Surrogate-model predictions (not calculations)

ML-r²SCAN with hybrid band edges predicts that amorphous Mg0.6Zr0.4O1.4 on SiGe (remark: a learned potential made the glass; this method failed a lab check) has a conduction band offset of Mg0.6Zr0.4O1.4 with respect to SiGe of 2.04 eV.
ML-r²SCAN with hybrid band edges gives amorphous Sc0.7Sn0.3O1.65/GaN (remark: a learned potential made the glass; this method failed a lab check) a conduction band offset of Sc0.7Sn0.3O1.65 with respect to GaN of 0.60 eV.
ML-r²SCAN with HSE06's shift predicts that amorphous In36Fe13Mg7Se44 (at.%) (remark: a learned potential made the glass; this method failed a lab check) has an estimated optical band gap Eg from the Tauc plot of 1.13 eV.
ML-r²SCAN gives a neutral B vacancy in Y9Ga2Ni3BS21 in P213 (B-rich) an E_f of 3.35 eV.
ML-HSE06 gives KSAs in C2/m, No. 12 an estimated E_gap of 1.72 eV.
ML-r²SCAN+rVV10 with HSE06 band edges predicts that hexagonal LaCu2 (10-10)/tetragonal CuGaS2 (110) (remark: this method failed a lab check) has an n-SBH of 0.89 eV.
ML-HSE06 predicts that a Na vacancy (V(Na)) in NaLu(SeO4)2 in P-1, No. 2 (remark: further charges may be stable) has a (0/-1) thermodynamic transition level above the valence band edge of 0.75 eV.
ML-r²SCAN predicts that the S impurity in Al at T = 500 K has a grain boundary segregation free energy of -1.07 eV.